ML-r2SCAN+U gives rhombohedral Mn3 O24 P6 W1 [R3, no. 146] an electron density-of-states effective mass of 5 m₀.